Surrogate-model predictions

Task: estimate the estimated r2SCAN+rVV10 result for Pnma Ni2Si(100) on I-42d AgAlTe2(110) (remark: this method failed a lab check: work of separation).
Answer: work of separation 1.66 J/m²

Task: estimate the estimated r2SCAN+rVV10 result for LiH(100) (Fm-3m) covered by ScRh3(100) (Pm-3m) (remark: this method failed a lab check: work of separation).
Answer: work of separation 2.77 J/m²

Q: What does estimated r2SCAN+rVV10 give for LaOF(001) (P4/nmm) covered by C(100) (Fd-3m)?
A: The work of separation is 1.33 J/m².

Task: estimate the estimated r2SCAN+rVV10 result for Pd3S(001) (Cmcm) covered by Be(0001) (P63/mmc).
Answer: work of separation 2.62 J/m²

Q: What does estimated r2SCAN+rVV10 give for YOF(0001) (R-3m) covered by Mn2Au(001) (I4/mmm) (remark: this method failed a lab check: work of separation)?
A: The work of separation is 0.66 J/m².

Q: What does estimated r2SCAN+rVV10 give for YbPd(111) (Pm-3m) covered by Ru7B3(0001) (P63mc)?
A: The work of separation is 3.34 J/m².

Q: What does estimated r2SCAN+rVV10 give for I-42m V3S(110) on Fm-3m Li2Te(111) (remark: this method failed a lab check: work of separation)?
A: The work of separation is 0.8 J/m².

Q: What does estimated r2SCAN+rVV10 give for P-3m1 NiTe2(0001) on P-3m1 La2O3(01-11) (remark: this method failed a lab check: work of separation)?
A: The work of separation is 0.52 J/m².

Q: What does estimated r2SCAN+rVV10 give for PtSn2(111) (Fm-3m) covered by TaC(100) (Fm-3m)?
A: The work of separation is 1.08 J/m².

Q: What does estimated r2SCAN+rVV10 give for Co2B(110) (I4/mcm) covered by TaN(10-10) (P-6m2)?
A: The work of separation is 3.27 J/m².

Q: What does estimated r2SCAN+rVV10 give for NaNO3(0001) (R-3c) covered by FeNi(001) (P4/mmm) (remark: this method failed a lab check: work of separation)?
A: The work of separation is 2.06 J/m².

Task: estimate the estimated r2SCAN+rVV10 result for Sb2Te2Se(0001) (R-3m) covered by IrGe(011) (Pnma) (remark: this method failed a lab check: work of separation).
Answer: work of separation 0.63 J/m²

Task: estimate the estimated r2SCAN+rVV10 result for AlN(11-20) (P63mc) covered by Pd4S(100) (P-421c) (remark: this method failed a lab check: work of separation).
Answer: work of separation 2.63 J/m²

Task: estimate the estimated r2SCAN+rVV10 result for Pm-3n Nb3Au(110) on F-43m InAs(110) (remark: this method failed a lab check: work of separation).
Answer: work of separation 2.72 J/m²

Q: What does estimated r2SCAN+rVV10 give for CaCN2(01-12) (R-3m) covered by NbC(100) (Fm-3m) (remark: this method failed a lab check: work of separation)?
A: The work of separation is 0.8 J/m².

Task: estimate the estimated r2SCAN+rVV10 result for RbI(110) (Fm-3m) covered by VNi3(112) (I4/mmm) (remark: this method failed a lab check: work of separation).
Answer: work of separation 0.64 J/m²

Q: What does estimated r2SCAN+rVV10 give for Be(0001) on a corundum-type Al2O3(11−20) substrate (remark: this method failed a lab check: a work of adhesion's change between two substrates)?
A: The work of separation is 1.16 J/m².

Task: estimate the estimated r2SCAN+rVV10 result for TbVO4(100) (I41/amd) covered by BaTiF6(11-20) (R-3m).
Answer: work of separation 0.5 J/m²

Task: estimate the estimated r2SCAN+rVV10 result for BaH2(100) (Pnma) covered by Bi(01-12) (R-3m) (remark: this method failed a lab check: work of separation).
Answer: work of separation 0.61 J/m²

Task: estimate the estimated r2SCAN+rVV10 result for CsCuO(110) (Cmcm) covered by Nb(110) (Im-3m) (remark: this method failed a lab check: work of separation).
Answer: work of separation 0.44 J/m²

Q: What does estimated r2SCAN+rVV10 give for Ti2AlC(0001) (P63/mmc) covered by YB12(110) (Fm-3m)?
A: The work of separation is 5.47 J/m².

Task: estimate the estimated r2SCAN+rVV10 result for CaCO3(0001) (R-3c) covered by Co(0001) (P63/mmc) (remark: this method failed a lab check: work of separation).
Answer: work of separation 0.8 J/m²

Task: estimate the estimated r2SCAN+rVV10 result for Fm-3m Pd(111) on P-6m2 LiPd(0001).
Answer: work of separation 3.78 J/m²

Task: estimate the estimated r2SCAN+rVV10 result for Fe2B(001) (I4/mcm) covered by ZrB12(110) (Fm-3m).
Answer: work of separation 4.73 J/m²

Q: What does estimated r2SCAN+rVV10 give for SrTiO3(110) (Pm-3m) covered by Cu3Au(110) (Pm-3m) (remark: this method failed a lab check: work of separation)?
A: The work of separation is 1.31 J/m².

Task: estimate the estimated r2SCAN+rVV10 result for PdGe(101) (Pnma) covered by InBi(001) (P4/nmm).
Answer: work of separation 1.03 J/m²

Task: estimate the estimated r2SCAN+rVV10 result for I4/mcm Mo5Si3(110) on Cmc21 K2S3(110) (remark: this method failed a lab check: work of separation).
Answer: work of separation 1.59 J/m²

Task: estimate the estimated r2SCAN+rVV10 result for Fm-3m NiSi2(110) on P4/mmm TaRu(101).
Answer: work of separation 4.26 J/m²

Task: estimate the estimated r2SCAN+rVV10 result for P-6m2 MoC(10-10) on Cmcm LaRh(111).
Answer: work of separation 3.43 J/m²

Task: estimate the estimated r2SCAN+rVV10 result for ThP(100) (Fm-3m) covered by Pd2B(010) (Pnnm).
Answer: work of separation 2.08 J/m²

Q: What does estimated r2SCAN+rVV10 give for Co2FeGa(100) (Fm-3m) covered by Zr3Te(100) (I-4)?
A: The work of separation is 3.47 J/m².

Task: estimate the estimated r2SCAN+rVV10 result for Ca(111) on a WC-terminated W2C(110) substrate (remark: this method has passed no lab check, and failed one on pairs that react).
Answer: work of separation 2.75 J/m²